Compound	Symmetry	Method	Remark	Result
rhombohedral KY3Se3S2	R-3m	ML-r2SCAN+rVV10	-	mean electron effective mass 0.61 m_e
orthorhombic NbZn(021) surface	Cmcm	ML-DFT-PBEsol	-	work function 4.46 eV
orthorhombic IrN2(001) surface	Pmmn	ML-RPBE	-	adsorption energy of Cl by RPBE -0.39 eV
trigonal CuIrPTe6	P-31c	ML-DFT-r2SCAN	-	formation energy -0.03 eV/atom
Ta3Zr in contact with a-HfSiO4	-	ML-DFT-r2SCAN	a learned potential made the glass; this method failed a lab check	effective work function 4.00 eV
amorphous Ge56Si20Te24	-	ML-r2SCAN+rVV10	a learned potential made the glass	Young's modulus 59 GPa
monoclinic LiNiCr(PO4)2(110) surface	Cm	ML-r2SCAN+U+rVV10	-	surface energy 1.08 J/m2
melt-quenched amorphous Si20.1B12.7Zr4.5O52.1N10.7	-	ML-r2SCAN+rVV10	a learned potential made the glass	formation energy -2.54 eV/atom
amorphous As oxynitride with 37% N	-	an ML model of a learned potential	-	density 3.96 g/cm³
cubic Sr3Bi2Si3O12	Ia-3d	ML-r2SCANh	-	formation energy -2.75 eV/atom
RaSrHfSnO6	F-43m	ML-DFT-HSE06	-	electronic permittivity 3.91
orthorhombic RhPt2(023) surface	Cmcm	ML-DFT-r2SCAN	-	adsorption energy of F by r2SCAN 0.17 eV